# Output of a DFT surrogate for possibly hypothetical materials (not first-principles results)

CsNiBr3 [P6_3/mmc, #194]; ML-r2SCAN+U+rVV10 shifted to the HSE06 gap; direct absorption onset at α = 1 μm⁻¹: 3.85 eV
Se2H18N8O8P2 [P-1, #2]; ML-r2SCAN+rVV10 shifted to the HSE06 gap; direct absorption onset at α = 1 μm⁻¹: 5.45 eV
CaBe6Zn3Hg2F24 [Cm]; ML-r2SCAN+U shifted to the HSE06 gap; direct absorption onset at α = 1 μm⁻¹: 5.94 eV
AlAg8Sn8B7Te24 [P2_1/m, #11]; ML-r2SCAN+rVV10 shifted to the HSE06 gap; direct absorption onset at α = 1 μm⁻¹: 1.21 eV
LiGePSe3 [P3m1]; ML-r2SCAN shifted to the HSE06 gap+SOC; direct absorption onset at α = 1 μm⁻¹: 1.23 eV
Ag2AuSe3O9F3 [P-1, #2]; ML-r2SCAN shifted to the HSE06 gap; direct absorption onset at α = 1 μm⁻¹: 2.20 eV
BaAuSbTe3 [P21/m]; ML-r2SCAN+rVV10 shifted to the HSE06 gap; direct absorption onset at α = 1 μm⁻¹: 1.32 eV
La3GdO6 [Ia-3, #206]; ML-r2SCAN shifted to the HSE06 gap; direct absorption onset at α = 1 μm⁻¹: 4.81 eV